Al₀.₃₇₅Ga₀.₆₂₅As₀.₆₈₇₅P₀.₃₁₂₅/Ga₀.₅Al₀.₅As heterojunction, (110) orientation, at the in-plane lattice constant of GaAs by ML-HSE06 with spin–orbit coupling (remark: this method failed a lab check) => electron barrier from the first layer into the second 0.04 eV
Ge/Ge₀.₀₆₂₅Si₀.₉₃₇₅ heterojunction, (001) orientation, at the in-plane lattice constant of Si₀.₇₈₁₂₅Ge₀.₂₁₈₇₅ by ML-HSE06 with spin–orbit coupling (remark: this method failed a lab check) => electron barrier from the first layer into the second -0.48 eV